Properties predicted by machine learning for possibly hypothetical materials (not simulated directly):

Within ML-DFT (r2SCAN), LaCeSiPt3 (space group Cmm2) is found to have an ε_2 at 3 eV excluding the intraband (Drude) term of 12.0.